Task: estimate the ML-r2SCAN result for a dilute Ga solute in Al [Fm-3m].
Answer: enthalpy of solution from the pure element 0.30 eV

Q: What does ML-HSE06 give for Gd₂W₃O₁₂ (gadolinium tungstate) [P2₁3, cubic]?
A: The optical permittivity ε_opt is 2.57.

Task: estimate the ML-r2SCAN with HSE06 band edges result for Oᵢ in ScY₃O₆ [Cmc2₁, orthorhombic] (remark: further charges may be stable).
Answer: (+/0) CTL above the VBM 0.83 eV

Task: estimate the ML-PBEsol result for the (100) surface of Zn₂CuNi₁₂V [P4/mmm, tetragonal].
Answer: specific surface energy 2.53 J/m^2

Task: estimate the ML-r2SCAN with HSE06 band edges result for interstitial Mg in CdMg3Se4 [P-43m] (in the growth that favours it most) (remark: further charges may be stable).
Answer: formation energy with the Fermi level at midgap 0.92 eV

Task: estimate the ML-r2SCAN result for Ca₃W on an a-Al₂O₃ substrate, interfacial oxygen 2 nm⁻² (remark: a learned potential made the glass; this method failed a lab check).
Answer: EWF 3.23 eV

Q: What does ML-HSE06 give for Kᵢ in KBi₃O₁₀V₂ [P1, triclinic] (remark: further charges may be stable)?
A: The (0/−) CTL above the VBM is 3.46 eV.

Q: What does ML-r2SCAN+rVV10 give for amorphous W₀.₅₆Hf₀.₄₄O₂.₁₂₅N₀.₂₉ (remark: a learned potential made the glass)?
A: The ΔEf is -2.61 eV atom⁻¹.